These calculated values have been blurred a little, so none is exact

zinc-blende ZnTe, Cl_Te-V_Te pair | approximate HSE06 (remark: the host may rearrange around Cl_Te–v_Te(-1); the host may rearrange around Cl_Te(-1); v_Te can rearrange into a lower defect) | binding energy (positive if they attract) (Cl_Te(-1) + v_Te(0) → Cl_Te–v_Te(-1)) 1.02 eV
wurtzite GaN, B on Ga's site next to Ge on Ga's site | approximate HSE06 | pair binding energy (B_Ga(0) + Ge_Ga(+1) → B_Ga–Ge_Ga(+1)) 0.01 eV
β-Si3N4 (P63/m), nearest-neighbour configuration of a single Ge atom replacing Si and C occupying one Si site | approximate HSE06 (remark: the host may rearrange around C_Si–Ge_Si(-4); some electrons of C_Si–Ge_Si(-4) may be the host's own; C_Si–Ge_Si(-4) may not be converged) | binding energy of the -4 complex -0.29 eV
monoclinic ZrO2, Ge on Zr's site next to N on O's site | approximate HSE06 | energy released by the reaction Ge_Zr(0) + N_O(+4) → Ge_Zr–N_O(+4) 1.57 eV
fluorite CaF2, complex of substitutional yttrium on the calcium sublattice and yttrium in place of one calcium atom | approximate HSE06 (remark: the host may rearrange around Y_Ca–Y_Ca(0); the host may rearrange around Y_Ca(-1)) | binding energy (positive if they attract) (Y_Ca(-1) + Y_Ca(+1) → Y_Ca–Y_Ca(0)) 0.66 eV
C (Fd-3m), substitutional Al on the C site in the first coordination shell of a single O atom replacing C | approximate HSE06 | binding energy (positive if they attract) (Fermi level at the conduction band's bottom) 3.02 eV
diamond cubic Si (Fd-3m), Au_Si-C_Si complex | approximate HSE06 | fixed-charge binding energy (q = +1) 0.82 eV
diamond-cubic Ge (Fd-3m), carbon replacing a germanium atom paired with indium on the germanium site | approximate HSE06 | neutral-state association energy 0.87 eV